Rough figures, taken from calculations and perturbed at random

Within approximate HSE06 hybrid DFT, a sulfur–boron defect pair (S$_{C}$–B$_{C}$) in 4H-carborundum (No. 186) is found to have a binding energy (energy cost of separating the pair) for (B$_{C}$–S$_{C}$)$^{0}$ formed from B$_{C}^{-1}$ + S$_{C}^{+1}$ of 0.43 eV.

A silicon–magnesium defect pair (Si$_{Hf}$–Mg$_{Hf}$) in monoclinic hafnium(IV) oxide was studied in approximate HSE06 hybrid DFT (remark: some electrons of Mg_Hf–Si_Hf(-4) may be the host's own; Mg_Hf–Si_Hf(-4) may not be converged; some electrons of Si_Hf(-2) may be the host's own), where its binding energy (energy cost of separating the pair) for (Mg$_{Hf}$–Si$_{Hf}$)$^{-4}$ formed from Mg$_{Hf}^{-2}$ + Si$_{Hf}^{-2}$ equals 0.09 eV.

Within approximate HSE06 hybrid DFT, a fluorine–gold defect pair (F$_{i}$–Au$_{Si}$) in diamond cubic elemental silicon is found to have a binding energy (energy cost of separating the pair) for (Au$_{Si}$–F$_{i}$)$^{0}$ formed from Au$_{Si}^{-1}$ + F$_{i}^{+1}$ of 1.22 eV.

Within approximate HSE06 hybrid DFT, S on C's site next to Si on C's site in C (Fd-3m) is found to have a binding energy (energy cost of separating the pair) for (S$_{C}$–Si$_{C}$)$^{0}$ formed from S$_{C}^{0}$ + Si$_{C}^{0}$ of -0.12 eV.